Estimated by a model fitted to DFT

At the surrogate r²SCAN+rVV10 level, trigonal SiTe2(0001) covered by orthorhombic ZrSi(001) shows an interface separation energy of 1.6 J/m².
At the surrogate r²SCAN+rVV10 level, TiAl3-type NbGa3(101) covered by monoclinic MoO2(10-1) shows an interface separation energy of 2.5 J/m².
According to surrogate r²SCAN+rVV10, trigonal MgBr2(0001) covered by rhombohedral Bi2Te2Se(0001) has an interface separation energy of 0.2 J/m².
At the surrogate r²SCAN+rVV10 level, tetragonal CuGaSe2(101) covered by tetragonal InGaAs2(100) [zincblende (110)] shows an interface separation energy of 0.7 J/m².
At the surrogate r²SCAN+rVV10 level, tetragonal LaOF(001) covered by orthorhombic PdSe2(001) shows an interface separation energy of 0.5 J/m².
According to surrogate r²SCAN+rVV10, inverse perovskite Ti3InN(100) covered by delafossite PtCoO2(01-12) has an interface separation energy of 3.8 J/m².
At the surrogate r²SCAN+rVV10 level, Fm-3m Al(100) on P-3m1 Ag2BaS2(0001) (remark: this method failed a lab check: work of separation) shows an interface separation energy of 1.2 J/m².
According to surrogate r²SCAN+rVV10, Fm-3m Fe3Al(110) on C2/m Al2O3(100) (remark: this method failed a lab check: work of separation) has an interface separation energy of 1 J/m².